Surrogate-model predictions

{"formula": "BaMg2As2 (10-11) covered by hexagonal BN (0001)", "xc": "surrogate r2SCAN+rVV10", "work of separation per unit area [J/m2]": 0.3}
{"formula": "Y3GaO6 (110) covered by Ag3AsSe3 (11-20)", "xc": "surrogate r2SCAN+rVV10", "work of separation per unit area [J/m2]": 0.6}
{"formula": "RbLuSe2 (0001) covered by LaH2 (111)", "xc": "surrogate r2SCAN+rVV10", "remark": "this method failed a lab check: work of separation", "work of separation per unit area [J/m2]": 0.2}
{"formula": "In (101) covered by Nb2C (201)", "xc": "surrogate r2SCAN+rVV10", "work of separation per unit area [J/m2]": 2.7}
{"formula": "CaO2H2 (0001) covered by LiGa (110)", "xc": "surrogate r2SCAN+rVV10", "remark": "this method failed a lab check: work of separation", "work of separation per unit area [J/m2]": 0.6}
{"formula": "HgF2 (110) covered by KNbO3 (100)", "xc": "surrogate r2SCAN+rVV10", "work of separation per unit area [J/m2]": 0.8}
{"formula": "Ir2P (111) covered by Ir (110)", "xc": "surrogate r2SCAN+rVV10", "work of separation per unit area [J/m2]": 4.4}
{"formula": "Rh (111)/tetragonal zirconia-structured ZrO2 (001)", "xc": "surrogate r2SCAN+rVV10", "remark": "this method failed a lab check: a work of adhesion's change between two substrates", "interface separation energy [J/m2]": 1.5}
{"formula": "Ag (001)/Ta2Si (101)", "xc": "surrogate r2SCAN+rVV10", "remark": "this method has passed no lab check, and failed one on pairs that react", "interface separation energy [J/m2]": 2.5}
{"formula": "fcc Co (100) covered by TiSi2 (021) (Cmcm)", "xc": "surrogate r2SCAN+rVV10", "work of separation per unit area [J/m2]": 4.2}
{"formula": "LaSe (100) covered by TiC (100)", "xc": "surrogate r2SCAN+rVV10", "work of separation per unit area [J/m2]": 1.5}
{"formula": "P42/nmc HfO2(001) on P-421m BaS3(001)", "xc": "surrogate r2SCAN+rVV10", "work of separation per unit area [J/m2]": 0.6}
{"formula": "NaTmS2 (0001) covered by TiSe (10-10)", "xc": "surrogate r2SCAN+rVV10", "remark": "this method failed a lab check: work of separation", "work of separation per unit area [J/m2]": 0.2}
{"formula": "AlF3 (0001) covered by NbRh3 (111)", "xc": "surrogate r2SCAN+rVV10", "remark": "this method failed a lab check: work of separation", "work of separation per unit area [J/m2]": 1.1}
{"formula": "Cu3Au (110) covered by Sb2Te (0001)", "xc": "surrogate r2SCAN+rVV10", "work of separation per unit area [J/m2]": 1.3}
{"formula": "Mo5Si3 (101) covered by Ti5Te4 (100)", "xc": "surrogate r2SCAN+rVV10", "work of separation per unit area [J/m2]": 1.6}
{"formula": "Zr (10-11) covered by W2C (101)", "xc": "surrogate r2SCAN+rVV10", "work of separation per unit area [J/m2]": 4.9}
{"formula": "P6322 Ni3N(0001) on Fm-3m NbC(100)", "xc": "surrogate r2SCAN+rVV10", "work of separation per unit area [J/m2]": 3.5}
{"formula": "bcc W (110) covered by Pt3Ge (211)", "xc": "surrogate r2SCAN+rVV10", "work of separation per unit area [J/m2]": 4.9}
{"formula": "CuAlTe2 (001) covered by Ni3Sn4 (001)", "xc": "surrogate r2SCAN+rVV10", "remark": "this method failed a lab check: work of separation", "work of separation per unit area [J/m2]": 1.1}
{"formula": "YSF (10-10) covered by Mo2GaC (0001)", "xc": "surrogate r2SCAN+rVV10", "remark": "this method failed a lab check: work of separation", "work of separation per unit area [J/m2]": 1.5}
{"formula": "I4/mcm Pt3Ge(101) on Ibam SiSe2(100)", "xc": "surrogate r2SCAN+rVV10", "remark": "this method failed a lab check: work of separation", "work of separation per unit area [J/m2]": 0.6}
{"formula": "I4/mcm RbN3(001) on F-43m GaN(110)", "xc": "surrogate r2SCAN+rVV10", "work of separation per unit area [J/m2]": 0.8}
{"formula": "Fm-3m Au(111) on R-3m RbLuSe2(10-14)", "xc": "surrogate r2SCAN+rVV10", "remark": "this method failed a lab check: work of separation", "work of separation per unit area [J/m2]": 0.8}
{"formula": "P-62m TaN(10-10) on Pm-3m RuAl(100)", "xc": "surrogate r2SCAN+rVV10", "work of separation per unit area [J/m2]": 5.7}
{"formula": "cubic TaN (100) covered by β-W (100)", "xc": "surrogate r2SCAN+rVV10", "work of separation per unit area [J/m2]": 4}
{"formula": "Pb (100) covered by TaS3 (10-2)", "xc": "surrogate r2SCAN+rVV10", "work of separation per unit area [J/m2]": 0.4}
{"formula": "Zr2Ni (110) covered by Au (110)", "xc": "surrogate r2SCAN+rVV10", "work of separation per unit area [J/m2]": 3.9}
{"formula": "TmAu (100) covered by YGe3 (010)", "xc": "surrogate r2SCAN+rVV10", "work of separation per unit area [J/m2]": 3.2}
{"formula": "NaBr (110) covered by RbTbS2 (10-14)", "xc": "surrogate r2SCAN+rVV10", "work of separation per unit area [J/m2]": 0.4}
{"formula": "BaTe3 (001) covered by ZrRh3 (100)", "xc": "surrogate r2SCAN+rVV10", "remark": "this method failed a lab check: work of separation", "work of separation per unit area [J/m2]": 2.8}
{"formula": "MgCu2 (100) covered by TaP (001)", "xc": "surrogate r2SCAN+rVV10", "work of separation per unit area [J/m2]": 3.7}